According to ML-r²SCAN + spin-orbit coupling, W2CdAu2O8 in P-1 has a conduction-band spin-splitting coefficient α of 0.0000 eV Å.
According to ML-r²SCAN + spin-orbit coupling, K3OsH7 in Fmm2 has a conduction-band spin-splitting coefficient α of 0.0840 eV Å.
According to ML-r²SCAN + spin-orbit coupling, Rb2Cs4Se3S6 in Cmc2_1 has a conduction-band spin-splitting coefficient α of 0.0955 eV Å.
At the ML-r²SCAN + spin-orbit coupling level, IrGaLaO6 in P-31c shows a conduction-band spin-splitting coefficient α of 0.0000 eV Å.
According to ML-r²SCAN + spin-orbit coupling, Ba2SrSb2 in Amm2 has a conduction-band spin-splitting coefficient α of 0.1204 eV Å.
According to ML-r²SCAN + spin-orbit coupling, C4H8AlF4N5 in P-1 has a conduction-band spin-splitting coefficient α of 0.0000 eV Å.
At the ML-r²SCAN + spin-orbit coupling level, Li8GdSc3Te2O14 in P-1 shows a conduction-band spin-splitting coefficient α of 0.0000 eV Å.
According to ML-r²SCAN + spin-orbit coupling, ScIrF6 in C2/m has a conduction-band spin-splitting coefficient α of 0.0000 eV Å.
According to ML-r²SCAN + spin-orbit coupling, C4I14N2O10Te2V2 in P-1 has a conduction-band spin-splitting coefficient α of 0.0000 eV Å.
At the ML-r²SCAN + spin-orbit coupling level, Ag2MgF4 in C222 shows a conduction-band spin-splitting coefficient α of 0.0464 eV Å.
According to ML-r²SCAN + spin-orbit coupling, Ag2Nb2(P2O7)3 in P63/m has a conduction-band spin-splitting coefficient α of 0.0000 eV Å.
According to ML-r²SCAN + spin-orbit coupling, NbTi2Mg3GdO11 in P2_12_12_1 has a conduction-band spin-splitting coefficient α of 0.0664 eV Å.
At the ML-r²SCAN + spin-orbit coupling level, LiF3 in P2_1/m shows a conduction-band spin-splitting coefficient α of 0.0000 eV Å.
According to ML-r²SCAN + spin-orbit coupling, Bi4Ta4K9SbS22 in P-1 has a conduction-band spin-splitting coefficient α of 0.0000 eV Å.
According to ML-r²SCAN + spin-orbit coupling, HfPdSr2O6 in P2_1/c has a conduction-band spin-splitting coefficient α of 0.0000 eV Å.
According to ML-r²SCAN + spin-orbit coupling, YZn2ScO4 in P-3m1 has a conduction-band spin-splitting coefficient α of 0.0000 eV Å.
According to ML-r²SCAN + spin-orbit coupling, C14H14N4S2 in P2_1/c has a conduction-band spin-splitting coefficient α of 0.0000 eV Å.
At the ML-r²SCAN + spin-orbit coupling level, Pa3Sr7P13Se2 in P1 shows a conduction-band spin-splitting coefficient α of 0.1140 eV Å.
At the ML-r²SCAN + spin-orbit coupling level, MgZn2As2 in P-3m1 shows a conduction-band spin-splitting coefficient α of 0.0000 eV Å.
According to ML-r²SCAN + spin-orbit coupling, ZrAg2TeO6 in I-4m2 has a conduction-band spin-splitting coefficient α of 0.0522 eV Å.
At the ML-r²SCAN + spin-orbit coupling level, PdAg2Tl2Ra2F15 in R3 shows a conduction-band spin-splitting coefficient α of 0.0720 eV Å.
At the ML-r²SCAN + spin-orbit coupling level, FeMgLaCaO6 in Pc shows a conduction-band spin-splitting coefficient α of 0.0459 eV Å.
According to ML-r²SCAN + spin-orbit coupling, C22H16Cl2O2 in P-1 has a conduction-band spin-splitting coefficient α of 0.0000 eV Å.
According to ML-r²SCAN + spin-orbit coupling, InSc7La8N16 in P3_221 has a conduction-band spin-splitting coefficient α of 0.0733 eV Å.
At the ML-r²SCAN + spin-orbit coupling level, NH4CaCl3 in Pnma shows a conduction-band spin-splitting coefficient α of 0.0000 eV Å.
At the ML-r²SCAN + spin-orbit coupling level, AuRb6Br2Cl3 in C2/m shows a conduction-band spin-splitting coefficient α of 0.0000 eV Å.
At the ML-r²SCAN + spin-orbit coupling level, BiTeO4 in Cc shows a conduction-band spin-splitting coefficient α of 0.1615 eV Å.
At the ML-r²SCAN + spin-orbit coupling level, YLiRbBr5 in C2/c shows a conduction-band spin-splitting coefficient α of 0.0000 eV Å.
At the ML-r²SCAN + spin-orbit coupling level, UCa2AsPO10 in P-1 shows a conduction-band spin-splitting coefficient α of 0.0000 eV Å.
At the ML-r²SCAN + spin-orbit coupling level, Hf2Cl3F3 in P-3 shows a conduction-band spin-splitting coefficient α of 0.0000 eV Å.
According to ML-r²SCAN + spin-orbit coupling, CdAg2GeSe2S2 in C2 has a conduction-band spin-splitting coefficient α of 0.1981 eV Å.
According to ML-r²SCAN + spin-orbit coupling, Dy7O9F3 in R3 has a conduction-band spin-splitting coefficient α of 0.0689 eV Å.